Approximate values: calculated results with some random noise added.

What does approximate DFT-r2SCAN give for the metastable transition level above valence band (+1/0) of the complex formed by Si on the N site and a P substitutional on Si in beta-silicon nitride (remark: P_Si–Si_N(0) can rearrange into a lower defect; P_Si–Si_N can rearrange into a lower defect)? about 0.75 eV.
Within approximate DFT-r2SCAN, the transition level above valence band (+3/0) for a N substitutional on O in rhombohedral perovskite lanthanum aluminate comes to 0.3 eV.
In the approximate DFT-HSE06 description of the complex formed by a P substitutional on Se and a Nb substitutional on W in 2H-tungsten diselenide, the transition level above valence band (-1/-2) is about 0.61 eV.
Method: approximate DFT-HSE06; property: binding energy (positive if they attract) (Fermi level at mid-gap); structure: the complex formed by an O vacancy and a C substitutional on Al in corundum (alumina) (remark: C_Al–v_O can rearrange into a lower defect); value: about 1.52 eV.
